Estimated by a model fitted to DFT

Formula, Theory, Remark, Interface separation energy [J m⁻²]
rhombohedral Bi(011̄2) on orthorhombic Hf₃AlN(001), ML-predicted r2SCAN+rVV10, -, 2.13
rhombohedral Ca₂AsI(101̄4) on orthorhombic Ba₂PdF₆(100), ML-predicted r2SCAN+rVV10, -, 1.25
α-V₃S(110) on cubic HfRu(110), ML-predicted r2SCAN+rVV10, -, 3.6
I4/mmm In(101) on Pm-3m Cu3Au(110), ML-predicted r2SCAN+rVV10, -, 2.21
orthorhombic CuTe(001) on TiSi₂(010) [Fddd], ML-predicted r2SCAN+rVV10, -, 0.71
α-Ti₃SiC₂(0001) on tetragonal Hf₃Te₂(001), ML-predicted r2SCAN+rVV10, -, 2.26
P-421c Pd4Se(001) on Cmc21 Ca3Ti2O7(100), ML-predicted r2SCAN+rVV10, this method failed a lab check: work of separation, 1.68
orthorhombic W₂C(111) on rutile IrO₂(110), ML-predicted r2SCAN+rVV10, -, 4.06